Machine-learning estimates, not calculations

## TiC(100)/TiGa<sub>3</sub>(001) stack
ML-estimated r²SCAN+rVV10 results
ideal work of separation (W<sub>sep</sub>): 2.36 J/m2

## CoAl(110)/LaSeF(10-10) stack
ML-estimated r²SCAN+rVV10 results
remark: this method failed a lab check: work of separation
ideal work of separation (W<sub>sep</sub>): 0.51 J/m2

## Fddd RuAl2(111) on F-43m GaSb(110)
ML-estimated r²SCAN+rVV10 results
ideal work of separation (W<sub>sep</sub>): 1.43 J/m2

## PbClF(001)/FeAs<sub>2</sub>(101) stack
ML-estimated r²SCAN+rVV10 results
ideal work of separation (W<sub>sep</sub>): 0.7 J/m2

## Fm-3m TiC(100) on Im-3m Nb(110)
ML-estimated r²SCAN+rVV10 results
ideal work of separation (W<sub>sep</sub>): 3.88 J/m2

## Cu(100)/KLuS<sub>2</sub>(0001) stack
ML-estimated r²SCAN+rVV10 results
remark: this method failed a lab check: work of separation
ideal work of separation (W<sub>sep</sub>): 0.41 J/m2

## Hf<sub>5</sub>Al<sub>3</sub>N(0001)/SmSI(0001) stack
ML-estimated r²SCAN+rVV10 results
remark: this method failed a lab check: work of separation
ideal work of separation (W<sub>sep</sub>): 1 J/m2

## Cs<sub>2</sub>SnCl<sub>6</sub>(111)/MgS(100) stack
ML-estimated r²SCAN+rVV10 results
ideal work of separation (W<sub>sep</sub>): 0.24 J/m2

## V<sub>3</sub>B<sub>2</sub>(201)/CaZrO<sub>3</sub>(001) stack
ML-estimated r²SCAN+rVV10 results
remark: this method failed a lab check: work of separation
ideal work of separation (W<sub>sep</sub>): 2.62 J/m2

## Tc(0001)/InBr(110) stack
ML-estimated r²SCAN+rVV10 results
remark: this method failed a lab check: work of separation
ideal work of separation (W<sub>sep</sub>): 1.27 J/m2

## Fd-3m C(100) on I41/amd TiO2(112)
ML-estimated r²SCAN+rVV10 results
ideal work of separation (W<sub>sep</sub>): 2.85 J/m2

## K<sub>2</sub>PtS<sub>2</sub>(011)/AlNbO<sub>4</sub>(001) stack
ML-estimated r²SCAN+rVV10 results
ideal work of separation (W<sub>sep</sub>): 0.78 J/m2

## In(110)/As<sub>2</sub>Te<sub>3</sub>(001) stack
ML-estimated r²SCAN+rVV10 results
remark: this method failed a lab check: work of separation
ideal work of separation (W<sub>sep</sub>): 0.49 J/m2

## RuAl(110) on MoSi-ended Mo3Si(001) (A15 structure)
ML-estimated r²SCAN+rVV10 results
remark: this method has passed no lab check, and failed one on pairs that react
separation work: 4.37 J/m2

## F-43m CuBr(110) on Fm-3m Na2O(110)
ML-estimated r²SCAN+rVV10 results
ideal work of separation (W<sub>sep</sub>): 1.12 J/m2

## LaS(100)/Y<sub>2</sub>Si<sub>2</sub>O<sub>7</sub>(110) stack
ML-estimated r²SCAN+rVV10 results
remark: this method failed a lab check: work of separation
ideal work of separation (W<sub>sep</sub>): 0.84 J/m2

## PdCu<sub>3</sub>(110)/ScB<sub>12</sub>(110) stack
ML-estimated r²SCAN+rVV10 results
ideal work of separation (W<sub>sep</sub>): 3.8 J/m2

## V<sub>3</sub>B<sub>4</sub>(001)/NaMgAs(101) stack
ML-estimated r²SCAN+rVV10 results
remark: this method failed a lab check: work of separation
ideal work of separation (W<sub>sep</sub>): 1.54 J/m2

## I4/m Ti5Te4(110) on I-42d AgInSe2(110)
ML-estimated r²SCAN+rVV10 results
remark: this method failed a lab check: work of separation
ideal work of separation (W<sub>sep</sub>): 0.6 J/m2

## Pb(001) on top of NaTaO<sub>3</sub>(010)
ML-estimated r²SCAN+rVV10 results
remark: this method failed a lab check: a work of adhesion's change between two substrates
separation work: 0.37 J/m2

## TaP(001)/LaPd<sub>3</sub>(100) stack
ML-estimated r²SCAN+rVV10 results
ideal work of separation (W<sub>sep</sub>): 4.44 J/m2

## Fm-3m ThO2(111) on Fd-3m C(110)
ML-estimated r²SCAN+rVV10 results
ideal work of separation (W<sub>sep</sub>): 1.64 J/m2

## Pm-3m TiIr3(111) on Pnma YScO3(110)
ML-estimated r²SCAN+rVV10 results
remark: this method failed a lab check: work of separation
ideal work of separation (W<sub>sep</sub>): 2.04 J/m2

## Fm-3m Pt(110) on P4/nmm ZrSiS(001)
ML-estimated r²SCAN+rVV10 results
ideal work of separation (W<sub>sep</sub>): 2.03 J/m2

## Fm-3m VN(100) on R-3m B6P(10-11)
ML-estimated r²SCAN+rVV10 results
remark: this method failed a lab check: work of separation
ideal work of separation (W<sub>sep</sub>): 1.79 J/m2

## Im-3m W(110) on R-3 CaPtF6(01-12)
ML-estimated r²SCAN+rVV10 results
remark: this method failed a lab check: work of separation
ideal work of separation (W<sub>sep</sub>): 2.1 J/m2

## HfMo<sub>2</sub>(100)/SrMg(100) stack
ML-estimated r²SCAN+rVV10 results
ideal work of separation (W<sub>sep</sub>): 2.85 J/m2

## Nb<sub>2</sub>Se(001)/Ti<sub>9</sub>Se<sub>2</sub>(010) stack
ML-estimated r²SCAN+rVV10 results
ideal work of separation (W<sub>sep</sub>): 1.73 J/m2

## Cu(111)/HfB<sub>12</sub>(111) stack
ML-estimated r²SCAN+rVV10 results
ideal work of separation (W<sub>sep</sub>): 4.16 J/m2

## Ir(111)/BaZnO<sub>2</sub>(0001) stack
ML-estimated r²SCAN+rVV10 results
remark: this method failed a lab check: work of separation
ideal work of separation (W<sub>sep</sub>): 1.25 J/m2

## rhombohedral KDyS2(0001)/orthorhombic Ag2BaSnSe4(010)
ML-estimated r²SCAN+rVV10 results
ideal work of separation (W<sub>sep</sub>): 0.33 J/m2

## ScSe(100)/CaO(100) stack
ML-estimated r²SCAN+rVV10 results
remark: this method failed a lab check: work of separation
ideal work of separation (W<sub>sep</sub>): 0.54 J/m2